Approximate values from a learned model for possibly hypothetical materials (not simulated directly).

We ran ML-HSE06+SOC on InP/AlSb on GaSb(001) (remark: this method failed a lab check) and found that its hole barrier from the first layer into the second is -0.45 eV.

When Al0.3125Ga0.6875As0.8125P0.1875/In0.25Al0.75As on InP(110) is calculated with ML-HSE06+SOC (remark: this method failed a lab check), the hole barrier from the first layer into the second is 0.26 eV.

We ran ML-HSE06+SOC on the junction between GaSb and In0.5Al0.5As0.9375Sb0.0625, (001) orientation, at the in-plane lattice constant of GaSb (remark: this method failed a lab check) and found that its hole barrier from the first layer into the second is 0.63 eV.

We ran ML-HSE06+SOC on the junction between In0.5Al0.125Ga0.375As and In0.0625Al0.9375As0.5Sb0.5, (001) orientation, at the in-plane lattice constant of GaAs (remark: this method failed a lab check) and found that its hole barrier from the first layer into the second is -0.18 eV.

When the junction between Ge0.25Si0.75 and GaP0.75As0.25, (110) orientation, at the in-plane lattice constant of GaP is calculated with ML-HSE06+SOC (remark: this method failed a lab check), the hole barrier from the first layer into the second is 0.30 eV.

When Cd0.3125Mg0.6875Se/In0.5Ga0.5As on InP(001) is calculated with ML-HSE06+SOC (remark: this method failed a lab check), the hole barrier from the first layer into the second is -1.40 eV.

We ran ML-HSE06+SOC on the junction between Ge0.90625Si0.09375 and GaAs, (001) orientation, at the in-plane lattice constant of GaAs (remark: this method failed a lab check) and found that its hole barrier from the first layer into the second is 0.50 eV.

We ran ML-HSE06+SOC on the junction between ZnTe0.9375S0.0625 and Mg0.9375Hg0.0625Se, (110) orientation, at the in-plane lattice constant of InAs (remark: this method failed a lab check) and found that its hole barrier from the first layer into the second is 1.47 eV.

We ran ML-HSE06+SOC on the junction between CdTe0.9375Se0.0625 and AlSb, (001) orientation, at the in-plane lattice constant of GaSb (remark: this method failed a lab check) and found that its hole barrier from the first layer into the second is -0.22 eV.

When the junction between AlP0.125As0.875 and Si, (110) orientation, at the in-plane lattice constant of Ge is calculated with ML-HSE06+SOC (remark: this method failed a lab check), the hole barrier from the first layer into the second is -0.54 eV.

We ran ML-HSE06+SOC on In0.625Ga0.375Sb/In0.25Al0.75Sb on In0.375Ga0.625Sb(001) (remark: this method failed a lab check) and found that its hole barrier from the first layer into the second is 0.40 eV.

We ran ML-HSE06+SOC on the junction between Ga0.375Al0.625As and In0.4375Al0.5Ga0.0625As0.75Sb0.25, (001) orientation, at the in-plane lattice constant of InP (remark: this method failed a lab check) and found that its hole barrier from the first layer into the second is -0.25 eV.

When the junction between GaP0.3125As0.6875 and AlAs0.3125P0.5625Sb0.125, (001) orientation, at the in-plane lattice constant of GaP is calculated with ML-HSE06+SOC (remark: this method failed a lab check), the hole barrier from the first layer into the second is 0.34 eV.

We ran ML-HSE06+SOC on the junction between In0.5625Al0.1875Ga0.25As0.5P0.5 and Al0.125In0.875As, (001) orientation, at the in-plane lattice constant of InP (remark: this method failed a lab check) and found that its hole barrier from the first layer into the second is -0.29 eV.

We ran ML-HSE06+SOC on the junction between AlP0.5As0.5 and Ga0.375In0.625P, (110) orientation, at the in-plane lattice constant of InP (remark: this method failed a lab check) and found that its hole barrier from the first layer into the second is -0.16 eV.

We ran ML-HSE06+SOC on the junction between HgTe and Ga0.125Al0.875Sb, (001) orientation, at the in-plane lattice constant of GaSb (remark: this method failed a lab check) and found that its hole barrier from the first layer into the second is 0.32 eV.